A fitted model's guesses for real and hypothetical materials (not first-principles results)

We ran ML-r²SCAN+rVV10 on the (0001) Au$_3$Ti$_6$Tl surface (P$\bar{6}$m2) and found that its surface energy per unit area is 1.77 J/m2.

We ran ML-DFT-r2SCAN on the (11-20) surface of AgCu7Ga8O16 (P3m1) and found that its surface energy per unit area is 1.07 J/m2.

We ran ML-DFT-r2SCAN on the (1 0 0) CuGe$_3$Nb$_{11}$Rh$_2$ surface (I4$_1$/amd) and found that its surface energy per unit area is 2.33 J/m2.

We ran ML-DFT-r2SCAN on the (10-13) surface of Sc4In7Li (P-3m1) and found that its surface energy per unit area is 0.89 J/m2.

We ran ML-DFT-r2SCAN on the (100) surface of BiHgO2Cl (C2/c) and found that its surface energy per unit area is 0.30 J/m2.

We ran ML-DFT-r2SCAN on the (1 1 1) AlGa$_2$Sc surface (P4/mmm) and found that its surface energy per unit area is 1.02 J/m2.

We ran ML-DFT-PBEsol on the (1 3 0) Au$_3$SiTi$_2$ surface (Immm) and found that its surface energy per unit area is 1.45 J/m2.

We ran ML-DFT-r2SCAN on the (10$\bar{1}$1) O$_{16}$TaZr$_7$ surface (P6$_3$mc) and found that its surface energy per unit area is 1.29 J/m2.

We ran ML-DFT-r2SCAN on the (1 0 1) As$_4$HgIn$_2$Si surface (I$\bar{4}$) and found that its surface energy per unit area is 0.60 J/m2.

When the (1 1 0) mercuric oxide surface (Pnma) is calculated with ML-r²SCAN+D4, the surface energy per unit area is 0.39 J/m2.

We ran ML-DFT-r2SCAN on the (1 2 2) Cd$_3$Na$_{13}$ surface (Amm2) and found that its surface energy per unit area is 0.26 J/m2.

When the (0 1 0) Si$_2$Y$_5$ surface (C2/c) is calculated with ML-DFT-r2SCAN, the surface energy per unit area is 1.18 J/m2.

When the (0 1 0) Ni$_6$Pd$_5$Pt surface (Immm) is calculated with ML-DFT-r2SCAN, the surface energy per unit area is 1.84 J/m2.

When the (2 2 1) In$_3$Li$_3$Sn$_2$ surface (Pn$\bar{3}$m) is calculated with ML-DFT-r2SCAN, the surface energy per unit area is 0.44 J/m2.

When the (1 1 0) Ba$_4$MoO$_4$ surface (I4/m) is calculated with ML-DFT-PBEsol, the surface energy per unit area is 0.46 J/m2.

We ran ML-DFT-r2SCAN on a (010)-oriented IrUCsS3 surface (Cmcm, no. 63) and found that its surface energy per unit area is 0.28 J/m2.